These calculated values have been blurred a little, so none is exact

{"compound": "zinc-blende GaAs", "system": "N on As's site next to O on As's site", "method": "approximate HSE06", "energy lowering upon pairing, N_As(0) + O_As(+1) → N_As–O_As(+1) [eV]": 0.32}
{"compound": "bulk 2H-WSe2", "system": "Cl replacing a Se atom paired with Re in place of one W atom", "method": "approximate HSE06", "E(+1/0) − E_VBM [eV]": 0.02}
{"compound": "monoclinic HfO2", "system": "Ti replacing a Hf atom beside a Sc atom occupying a Hf site", "method": "approximate HSE06", "charge-conserving binding energy for Sc_Hf(0) + Ti_Hf(0) → Sc_Hf–Ti_Hf(0) [eV]": -0.35}
{"compound": "rock-salt MgO", "system": "Sc on Mg's site next to interstitial H", "method": "approximate HSE06", "binding energy of the pair in charge state 0 [eV]": 0.96}
{"compound": "InGaZnO4", "space_group": "P2/m", "system": "vacant In site next to the O monovacancy, an ordered alloy", "method": "approximate HSE06", "remark": "the host may rearrange around v_In–v_O(+2); a lower state of v_In–v_O(+2) may be missing; the host may rearrange around v_In(0)", "complex binding energy for total charge +2 [eV]": 1.27}
{"compound": "monoclinic ZrO2", "system": "complex of a N_O substitution and strontium in place of one zirconium atom", "method": "approximate HSE06", "Fermi-level-dependent binding energy at mid-gap [eV]": -0.56}
{"compound": "GaSb", "space_group": "F-43m", "system": "-2 state of Ga-site Hf with an adjacent Ga vacancy, zinc-blende", "method": "approximate HSE06", "remark": "At the lowest form or the saddle a carrier is only weakly bound, and spreads over much of the supercell", "hopping barrier for long-range diffusion (in all three dimensions) [eV]": 1.99}
{"compound": "zinc-blende AlAs", "system": "nearest-neighbour configuration of the H interstitial and O occupying one As site", "method": "approximate HSE06", "charge-conserving binding energy for O_As(+1) + H_i(+1) → O_As–H_i(+2) [eV]": 0.01}
{"compound": "diamond", "system": "first-neighbour pair formed by a single Mg atom replacing C and Sn substituting for C", "method": "approximate HSE06", "ε(0/-1) above the valence band maximum [eV]": 4.98}
{"compound": "sapphire (Al2O3)", "system": "Ca on Al's site next to La on Al's site", "method": "approximate HSE06", "binding energy for Ca_Al(0) + La_Al(0) → Ca_Al–La_Al(0) [eV]": 0.99}
{"compound": "rutile SnO2", "system": "F in place of one O atom paired with Sb replacing a Sn atom", "method": "approximate HSE06", "binding energy associated with F_O(+1) + Sb_Sn(+1) → F_O–Sb_Sn(+2) [eV]": -0.85}
{"compound": "sinoite (Si2N2O)", "system": "B on Si's site next to N on O's site", "method": "approximate HSE06", "transition level above valence band (0/-1) [eV]": 2.2}
{"compound": "wurtzite BeO", "space_group": "P63mc", "system": "B on Be's site", "method": "approximate HSE06", "CBM-referenced depth of ε(+1/-1) [eV]": 1.79}
{"compound": "cubic BN", "system": "C atom occupying a B site next to S replacing a N atom", "method": "approximate HSE06", "remark": "C_B–S_N(0) can rearrange into a lower defect; C_B–S_N(-2) can rearrange into a lower defect; C_B–S_N(-2) has rearranged away from the named sites; C_B–S_N can rearrange into a lower defect", "location of ε(0/-2) above the valence band edge [eV]": 5.83}
{"compound": "silicon", "system": "nearest-neighbor pair of a C interstitial and an Al atom occupying a Si site", "method": "approximate HSE06", "remark": "Al_Si–C_i can rearrange into a lower defect", "binding energy for all-neutral constituents [eV]": 0.92}
{"compound": "zinc-blende SiGe", "space_group": "F-43m", "system": "nearest-neighbour pair of substitutional Sn on the Ge site and the P_Si substitutional defect, an ordered alloy", "method": "approximate HSE06", "remark": "P_Si–Sn_Ge(+1) can rearrange into a lower defect; P_Si(+1) can rearrange into a lower defect; Sn_Ge(0) can rearrange into a lower defect", "binding energy with the Fermi level at the conduction band's bottom [eV]": -0.04}
{"compound": "zinc-blende SiC", "system": "N on C's site next to O on C's site", "method": "approximate HSE06", "binding energy with pair and constituents neutral [eV]": -0.19}
{"compound": "HfSiO4", "space_group": "I41/amd", "system": "P on Si's site next to interstitial H", "method": "approximate HSE06", "remark": "the host may rearrange around P_Si–H_i(-6); some electrons of P_Si–H_i(-6) may be the host's own; P_Si–H_i(-6) may not be converged; some electrons of P_Si(-5) may be the host's own; P_Si(-5) may not be converged", "reaction energy gain for P_Si(-5) + H_i(-1) → P_Si–H_i(-6) [eV]": 0.13}
{"compound": "wurtzite AlN", "system": "nearest-neighbour pair of Li on the Al sublattice and the Mg-on-Al substitution", "method": "approximate HSE06", "(+1/0) level measured from the valence band maximum [eV]": 0.09}
{"compound": "2H-MoS2", "system": "complex of oxygen substituting for sulfur and a titanium atom occupying a molybdenum site", "method": "approximate HSE06", "binding energy (positive if they attract) (O_S(0) + Ti_Mo(0) → O_S–Ti_Mo(0)) [eV]": 0.32}
{"compound": "bixbyite Y2O3", "system": "nearest-neighbor pair of the O vacancy and Si substituting for Y", "method": "approximate HSE06", "remark": "some electrons of Si_Y(-2) may be the host's own", "stabilization energy of the pair in Si_Y(-2) + v_O(-1) → Si_Y–v_O(-3) [eV]": 1.24}
{"compound": "ZnS", "space_group": "F-43m", "system": "Mo migration by the interstitial mechanism, zinc-blende, charge 0", "method": "approximate HSE06", "remark": "At the highest saddle the closed shell isn't the lowest electronic state; If the spin changes on the way, to 4 unpaired electrons, the barrier in r2SCAN could be as low as 0.73 eV; If the spin changes on the way, to 4 unpaired electrons, the barrier in HSE06 could be as low as 0.77 eV; If the spin changes on the way, to 2 unpaired electrons, the barrier in r2SCAN in the smaller cell could be as low as 1.20 eV", "migration barrier (in all three dimensions) [eV]": 1.98}
{"compound": "wurtzite ZnO", "system": "complex of a N_O substitution and a Li_i interstitial", "method": "approximate HSE06", "remark": "N_O–Li_i(+4) may not be converged; the host may rearrange around N_O(+3)", "pair binding energy at total charge +4 [eV]": -0.77}
{"compound": "Hf0.5Zr0.5O2 in hafnia's polar orthorhombic form, with Hf and Zr in alternate (001) planes", "system": "single Al atom replacing Zr with the H interstitial as its nearest neighbour", "method": "approximate HSE06", "binding energy (positive if they attract) (between neutral defects) [eV]": 5.11}